According to ML-DFT-r2SCAN, Ti$_3$Cu$_2$Al$_4$ [No. 12] has a ρλ product along the best axis of 12 ×10⁻¹⁶ Ω m².
At the ML-DFT-r2SCAN level, La$_2$AuAl [No. 123] shows a ρλ product along the best axis of 15 ×10⁻¹⁶ Ω m².
At the ML-DFT-r2SCAN level, GeZr2Pd2 [P4/mbm] shows a ρλ product along the best axis of 11 ×10⁻¹⁶ Ω m².
According to ML-DFT-r2SCAN, Ca6Rh5Cu [Immm] has a ρλ product along the best axis of 13 ×10⁻¹⁶ Ω m².